Surrogate-model predictions

copper aluminum ditelluride (110) covered by Zr5Te6 (11-20); ML-predicted r²SCAN+rVV10 (remark: this method failed a lab check: work of separation); work of separation per unit area: 0.8 J m⁻²
Pm-3m YB6(110) on P63/mmc Pt2Si3(10-10); ML-predicted r²SCAN+rVV10; work of separation per unit area: 2.2 J m⁻²
hexagonal cadmium selenide (0001)A covered by tungsten carbide (11-20); ML-predicted r²SCAN+rVV10 (remark: this method failed a lab check: work of separation); work of separation per unit area: 1.5 J m⁻²
cobalt monosilicide (111) covered by cobalt digermanide (110); ML-predicted r²SCAN+rVV10; work of separation per unit area: 3.5 J m⁻²
calcium hydride (001) covered by barium hexafluorosilicate (11-20); ML-predicted r²SCAN+rVV10; work of separation per unit area: 0.5 J m⁻²
hexagonal gallium nitride (10-10) covered by palladium tetrafluoride (010); ML-predicted r²SCAN+rVV10; work of separation per unit area: 2.5 J m⁻²
lead (100) covered by magnesium (0001); ML-predicted r²SCAN+rVV10; work of separation per unit area: 1 J m⁻²
Sr4P2O (001) covered by LaZn (110); ML-predicted r²SCAN+rVV10 (remark: this method failed a lab check: work of separation); work of separation per unit area: 1 J m⁻²
P42/n Zr3Si(100) on P4/nmm Ta2Se(001); ML-predicted r²SCAN+rVV10; work of separation per unit area: 1.6 J m⁻²
Pnma LaLuO3(100) on Fm-3m CeO2(111); ML-predicted r²SCAN+rVV10; work of separation per unit area: 1.6 J m⁻²
I-43m Pd16S7(110) on Pnma TiSi(110); ML-predicted r²SCAN+rVV10; work of separation per unit area: 3.3 J m⁻²
Immm Nb3B4(001) on Fd-3m MgCu2(100); ML-predicted r²SCAN+rVV10; work of separation per unit area: 3.4 J m⁻²